Machine-learning estimates, not calculations

* wurtzite GaN (P63mc), F on N's site next to interstitial Co: surrogate HSE06 binding energy E$_{b}$ (Fermi energy at the conduction band edge, energy released on pairing) 0.84 eV
* zinc-blende gallium monoarsenide, diffusion of interstitial C, q = +2: surrogate HSE06 migration barrier 1.07 eV
* diamond cubic Si (Fd-3m), Te on Si's site next to interstitial Cu: ML-predicted HSE06 (remark: shallow levels aren't counted) (2+/3+) CTL below the CBM 0.99 eV
* h-BN (P63/mmc), Li on B's site next to a vacancy of B: surrogate HSE06 binding energy E$_{b}$ (Li$_{B}^{2-}$ + Va$_{B}^{2-}$ → (Li$_{B}$-Va$_{B}$)$^{4-}$, energy released on pairing) -1.1 eV
* zinc-blende SiGe (F$\bar{4}$3m), substitutional Sn on the Ge site next to substitutional Pd on the Si site, modeled as an ordered alloy: estimated HSE06 binding energy E$_{b}$ (Pd$_{Si}^{1+}$ + Sn$_{Ge}^{0}$ → (Pd$_{Si}$-Sn$_{Ge}$)$^{1+}$, energy released on pairing) 0.22 eV
* rutile GeO2 (P42/mnm), As on Ge's site next to Sc on Ge's site: ML-predicted HSE06 binding energy E$_{b}$ (As$_{Ge}^{1+}$ + Sc$_{Ge}^{0}$ → (As$_{Ge}$-Sc$_{Ge}$)$^{1+}$, energy released on pairing) 0.36 eV
* wurtzite aluminium nitride (P6$_{3}$mc), substitutional K on the Al site next to substitutional B on the Al site: surrogate HSE06 binding energy E$_{b}$ (Fermi energy at the valence band edge, energy released on pairing) 0.81 eV
* β-trisilicon tetranitride, Mn in an interstitial position next to substitutional La on the Si site: estimated HSE06 (remark: shallow levels aren't counted) (1+/2+) CTL above the VBM 1.03 eV
* hafnium(IV) silicate (I4$_{1}$/amd), Fe in an interstitial position next to substitutional In on the Hf site: ML-HSE06 binding energy E$_{b}$ (In$_{Hf}^{1-}$ + Fe$_{i}^{0}$ → (In$_{Hf}$-Fe$_{i}$)$^{1-}$, energy released on pairing) 0.21 eV
* monoclinic HfO2 (P21/c), interstitial Cr next to interstitial Cu: surrogate HSE06 binding energy E$_{b}$ (Fermi energy at mid-gap, energy released on pairing) 0.16 eV
* 4H-carborundum, K in an interstitial position next to H in an interstitial position: ML-estimated HSE06 binding energy E$_{b}$ (H$_{i}^{1+}$ + K$_{i}^{1+}$ → (H$_{i}$-K$_{i}$)$^{2+}$, energy released on pairing) 0.02 eV
* beta-Ga2O3 (C2/m), Mg on Ga's site next to interstitial Mn: ML-predicted HSE06 binding energy E$_{b}$ (Mg$_{Ga}^{1-}$ + Mn$_{i}^{3+}$ → (Mg$_{Ga}$-Mn$_{i}$)$^{2+}$, energy released on pairing) 1.69 eV